These calculated values have been blurred a little, so none is exact

wurtzite AlN, nearest-neighbour configuration of the V_Al defect and the H_i defect by approximate HSE06 (remark: v_Al can rearrange into a lower defect) → pair binding energy for a Fermi level at the conduction band's bottom -0.31 eV
sinoite (Si2N2O), F on O's site next to a vacancy of N by approximate HSE06 (remark: F_O–v_N(+4) may not be converged; F_O–v_N can rearrange into a lower defect; at or just beyond a band edge in HSE06) → energy of the +4/+2 transition above the valence band top -0.24 eV
InGaZnO4 [P2/m], mobile interstitial Br, q = -1, ordered crystalline by approximate r2SCAN (remark: r2SCAN's barrier changed by -0.40 eV from the smaller supercell to the larger, so it may not be converged in the cell's size; In r2SCAN another form that isn't compact lies up to 0.2 eV below the one that the barrier counts from) → migration barrier (along [0 1 0]) 0.89 eV
2H-WSe2 [P63/mmc], single W vacancy and an empty W lattice site on neighbouring sites by approximate HSE06 → binding energy of the neutral pair 2.37 eV
2H-MoS2 [P63/mmc], complex of one P atom in place of a host S atom and C on the S sublattice at nearest-neighbour separation by approximate HSE06 → binding energy of the -1 complex 0.22 eV
hexagonal La2O3, nearest-neighbor pair of Zr at a La site and N in place of one O atom by approximate HSE06 → 0/-2 level, VBM-referenced 5.31 eV
α-quartz GeO2 [P3121], nearest-neighbor pair of N replacing an O atom and Hf on the Ge site by approximate HSE06 (remark: the host may rearrange around Hf_Ge–N_O(+2)) → position of the +2/+1 level above the VBM 1.79 eV
α-Al2O3, Ca_Al-Cu_i pair by approximate HSE06 (remark: the host may rearrange around Ca_Al–Cu_i(-2); the host may rearrange around Cu_i(-1)) → binding energy (positive if they attract) (Fermi level at the conduction band's bottom) 0.17 eV